Approximate values from a learned model (not calculations).

With ML-r2SCAN, over all directions, we obtain for aluminium monosulfide (R-3m) an effective mass of electrons of 0.6 m₀.

With ML-r2SCAN, we obtain for K<sub>2</sub>ZnPo<sub>2</sub> (Ibam) an effective mass of electrons of 0.20 m₀.

With ML-r2SCAN, we obtain for CsHf<sub>4</sub>Sc<sub>3</sub>TiN<sub>10</sub> (P-3m1) an effective mass of electrons of 0.5 m₀.

With ML-r2SCAN+U, we obtain for GaNbVO<sub>6</sub> (P-1) an effective mass of electrons of 5 m₀.

Calculations on K4HfS4 (P42/nmc) with ML-r2SCAN+rVV10 yield an effective mass of electrons of 0.7 m₀.

Calculations on C12H9EuN2O8 (Cc) with ML-r2SCAN+rVV10 yield an effective mass of electrons of 24 m₀.

With ML-r2SCAN, we obtain for KLiRaCl<sub>4</sub> (Cmcm) an effective mass of electrons of 0.5 m₀.

With ML-r2SCAN+U+rVV10, we obtain for Cs<sub>3</sub>Cr<sub>2</sub>Cl<sub>9</sub> (P6<sub>3</sub>/mmc) an effective mass of electrons of 8 m₀.

Calculations on RbGaPo<sub>2</sub> (I4/mcm) with ML-r2SCAN+rVV10 yield an effective mass of electrons of 0.26 m₀.

With ML-r2SCAN+U, we obtain for SrMnF<sub>4</sub> (Cmc2<sub>1</sub>) an effective mass of electrons of 0.6 m₀.

With ML-r2SCAN, we obtain for Ca<sub>2</sub>Si<sub>3</sub>SnH<sub>6</sub>Os (P-1) an effective mass of electrons of 0.6 m₀.

With ML-r2SCAN+rVV10, we obtain for RbTb<sub>2</sub>Ag<sub>3</sub>Se<sub>5</sub> (Cmcm) an effective mass of electrons of 0.27 m₀.